Estimates from a network trained on simulations for possibly hypothetical materials.

compound & symmetry & system & theory & isotopically pure lattice thermal conductivity [W/(m K)] \\
\hline
monoclinic MgMnSi$_{2}$O$_{6}$ & C2/c & at 300 K & ML-r2SCAN+U & 5.8 \\